Estimates for ideal, clean interfaces

* NiSi2 (111)/ScAs (100) interface: ML-r2SCAN+rVV10 interface separation energy 1.12 J m-2
* Ti5Te4 (100)/LaCd (100) interface: ML-r2SCAN+rVV10 interface separation energy 1.27 J m-2
* ZrIr3 (100)/NaYS2 (10-14) interface: ML-r2SCAN+rVV10 (remark: this method failed a lab check: work of separation) interface separation energy 1.95 J m-2
* F-43m ThNiSn(110) on P-3m1 ZrS2(0001): ML-r2SCAN+rVV10 interface separation energy 1.27 J m-2
* Imma BaPbO3(121) on Fm-3m PbSe(110): ML-r2SCAN+rVV10 interface separation energy 1.05 J m-2
* La (111) bonded to B-ended MgB2 (0001) (aluminium diboride type): ML-r2SCAN+rVV10 (remark: this method has passed no lab check, and failed one on pairs that react) work of interfacial separation per unit area 4.39 J m-2
* TaP (001)/CoSi2 (111) interface: ML-r2SCAN+rVV10 interface separation energy 4.68 J m-2
* Fe(110) on Si-ended Mo3Si(110) (A15 structure): ML-r2SCAN+rVV10 (remark: this method has passed no lab check, and failed one on pairs that react) work of interfacial separation per unit area 4.16 J m-2